# Values estimated by a neural network for materials that may not exist (not first-principles results)

Q: What does ML-r2SCAN+U give for Tl2RuI2Cl4 (I4/mmm)?
A: The hole eff. mass (ab plane) is 2.36 m0.

Q: What does ML-DFT-r2SCAN give for Mn6Cr5NO2 (Pm)?
A: The figure of merit ρλ along the optimal transport axis is 21.3 ×10⁻¹⁶ Ω m².

Task: estimate the ML-DFT-r2SCAN result for Ti4Pt2InB6 (titanium platinum indium boride) (R-3m) (remark: probably metallic, and in good metals electrons carry most of the heat).
Answer: minimal lattice thermal conductivity (k_min) 1.56 W/m-K

Task: estimate the ML-DFT-r2SCAN result for BaLa2(Se3O8)(SeO3)2 (C2/c) (T = 300 K).
Answer: percentage contribution of tunneling to thermal conductivity 40.2

Task: estimate the ML-DFT-HSE06 result for interstitial H in Li2PdO2 (Immm) (remark: further charges may be stable).
Answer: Ec − ε(0/−) 0.69 eV

Task: estimate the ML-r2SCAN+rVV10 result for Ba4Sr2Mn3In3Se15 (Cmc21).
Answer: σ_abs/V for a small spherical nanoparticle in water at λ = 400–700 nm 4.32 μm²/μm³

Q: What does ML-r2SCAN+rVV10 give for the (0001) surface of Pu8P4HCl8 (R3m)?
A: The mean tensile surface stress (τ11 + τ22)/2 is 0.17 N/m.

Q: What does ML-r2SCAN shifted to the HSE06 gap give for pyrochlore Sm2Ti2O7?
A: The refractive index n (λ → ∞) is 2.19.

Task: estimate the ML-DFT-r2SCAN result for Mg2CuO3 (magnesium copper oxide) (P2/c).
Answer: atomic volume 9.46 Å³ per atom

Q: What does ML-r2SCAN+rVV10 give for Sm2Si4Te3Se9 (Aea2)?
A: The energy separation between the two highest valence bands is 0.008 eV.

Q: What does ML-DFT-r2SCAN give for La4Co2NiPt intermetallic (P4/mnc)?
A: The imaginary dielectric function ε2 (interband only) at 5 eV is 7.55.

Task: estimate the ML-DFT-r2SCAN result for ZrNb6Cr6GaGe8 (Pm).
Answer: minimum unscreened plasma frequency 1.37 eV